Estimates, from a fitted model

Columns: ML-estimated transverse sound speed [km·s⁻¹]; ML-estimated enthalpy of formation from the elements [eV/atom]; ML-estimated Debye temperature θ_D [kelvin]; ML-estimated compression modulus [gigapascals]
ZnTiAu2Sb2 | 1.85 -0.31 211 91
Ba2Cd2S3 | 2.08 -1.55 220 42.3